| Formula | Space group | Functional | Cohesive energy per atom with spin-orbit coupling (SOC) [eV atom⁻¹] |
|---|---|---|---|
| Cs₃LiU₂Se₆ | C2/m | ML-r2SCAN+rVV10 | 4.10 |
| Zr3Co12Ni2Ir | P4mm | ML-DFT-r2SCAN | 5.08 |
| NbRuCuSn | F-43m | ML-DFT-r2SCAN | 4.99 |
| Ca8Ga12Fe3Ir2 | P4mm | ML-DFT-r2SCAN | 3.51 |